{"compound": "Ag5 N3 O7 Sm2 Ti3", "space_group": "Cc", "method": "ML-r2SCAN+SOC", "linear-in-k valence-band spin-splitting parameter [eV Å]": 0.151}
{"compound": "K2Rb6TcH2Br13", "space_group": "P21", "method": "ML-r2SCAN+SOC", "linear-in-k valence-band spin-splitting parameter [eV Å]": 0.085}
{"compound": "TlAtBr2", "space_group": "R-3m", "method": "ML-r2SCAN+SOC", "linear-in-k valence-band spin-splitting parameter [eV Å]": 0.000}
{"compound": "Ni1 O4 W1", "space_group": "Pbcn", "method": "ML-r2SCAN+SOC", "linear-in-k valence-band spin-splitting parameter [eV Å]": 0.000}
{"compound": "C12H10CoIO4", "space_group": "P-1", "method": "ML-r2SCAN+SOC", "linear-in-k valence-band spin-splitting parameter [eV Å]": 0.000}
{"compound": "Br2 Ce1 Cs2 Se2", "space_group": "I4/mmm", "method": "ML-r2SCAN+SOC", "linear-in-k valence-band spin-splitting parameter [eV Å]": 0.000}
{"compound": "Cs6 K3 Li1 Pa4 Rb2 S16", "space_group": "P-1", "method": "ML-r2SCAN+SOC", "linear-in-k valence-band spin-splitting parameter [eV Å]": 0.000}
{"compound": "Al1 Br2 H1", "space_group": "R3m", "method": "ML-r2SCAN+SOC", "linear-in-k valence-band spin-splitting parameter [eV Å]": 0.153}